According to ML-r²SCAN, PtAuZn3 (I4mm) has an intrinsic resistivity at 300 K of 8.4 μΩ-cm.